{"compound": "Mn3Te3Ru2Rh4O24", "space_group": "C2", "system": "(20-1)-oriented surface", "method": "ML-DFT (r2SCAN)", "work function [eV]": 6.1}
{"compound": "amorphous Ge6Si9Te85", "method": "ML-r2SCAN+D3", "remark": "a learned potential made the glass", "formation energy [eV/atom]": 0.1}